Estimates, from a fitted model

Q: What is the ML-estimated specific electrical resistance of Sr2Ag6N5?
A: 20.5 microhm-centimetres.